Machine-learning estimates, not calculations

monoclinic InTaO₄(110) on top of orthorhombic Sc₂S₃(001) / surrogate r2SCAN+rVV10 / interface separation energy 0.86 J/m²